These calculated values have been blurred a little, so none is exact

Within approximate hybrid DFT (HSE06), Fᵢ–Ba_Hf in monoclinic hafnia (remark: Ba_Hf–F_i can rearrange into a lower defect; the host may rearrange around Ba_Hf(0); the host may rearrange around F_i(0); F_i can rearrange into a lower defect) is found to have an Eb (neutral defects, energy released on pairing) of 1.42 eV. Within approximate hybrid DFT (HSE06), Si_As–Si_As in c-boron arsenide is found to have an Eb (p-type limit, EF = Ev, energy released on pairing) of 0.05 eV.